These calculated values have been blurred a little, so none is exact.

This section concerns crystalline AlW on top of a-HfO2, interfacial oxygen 4.5 nm⁻² (remark: a learned potential made the glass), whose work of separation with slabs frozen at the interface geometry in approximate r2SCAN is 2.93 J m⁻².
The approximate r2SCAN+rVV10 unrelaxed interfacial cleavage energy for Cr(100)/PdSe2 monolayer (remark: the sheet didn't stay whole) is about 6.3 J m⁻².
Question: For crystalline Ni on top of a-HfO2 (remark: a learned potential made the glass), what is the work of separation with slabs frozen at the interface geometry in approximate r2SCAN? Answer: about 1.65 J m⁻².
We consider Au(111)/MoSSe monolayer (Se side down), for which the approximate r2SCAN+rVV10 unrelaxed interfacial cleavage energy is 1.41 J m⁻².
Approximate r2SCAN+rVV10 unrelaxed interfacial cleavage energy for Zn(10-10)/ZrSe2 monolayer: 0.38 J m⁻².
The work of separation with slabs frozen at the interface geometry obtained with approximate r2SCAN for NiRe on top of a-ZrO2 (remark: a learned potential made the glass) is about 2.4 J m⁻².
Q: What is the approximate r2SCAN+rVV10 unrelaxed interfacial cleavage energy for Nb(100)/MoSi2N4 monolayer? A: 0.56 J m⁻².
With approximate r2SCAN+rVV10, the unrelaxed interfacial cleavage energy for PtTe/MoSSe monolayer (Se side down) is about 0.81 J m⁻².
Based on approximate r2SCAN+rVV10, the unrelaxed interfacial cleavage energy for WSi2(110)/α-In2Se3 monolayer (octahedral In down) (remark: the sheet didn't stay whole) is estimated at 1.4 J m⁻².
Approximate r2SCAN+rVV10 puts the unrelaxed interfacial cleavage energy for monolayer SnS2 on TaN(100) (remark: the sheet didn't stay whole) at about 5.24 J m⁻².
Density functional theory with approximate r2SCAN+rVV10 puts the unrelaxed interfacial cleavage energy for As(01-12)/ZrS2 monolayer at 0.08 J m⁻².
Turning to Rh3Ru on top of a-ZrO2 (remark: a learned potential made the glass), the approximate r2SCAN work of separation with slabs frozen at the interface geometry amounts to about 1.9 J m⁻².
Based on approximate r2SCAN+rVV10, the unrelaxed interfacial cleavage energy for monolayer GaTe on Sb(0001) is estimated at 0.26 J m⁻².
We consider PtTe/WSSe monolayer (Se side down), for which the approximate r2SCAN+rVV10 unrelaxed interfacial cleavage energy is 0.55 J m⁻².
The short answer is that the approximate r2SCAN+rVV10 unrelaxed interfacial cleavage energy for Bi(0001)/PtTe2 monolayer is 0.04 J m⁻².
The approximate r2SCAN result for the work of separation with slabs frozen at the interface geometry of largely disordered Cr3Ca on top of a-HfO2 (remark: a learned potential made the glass) is 4.01 J m⁻².
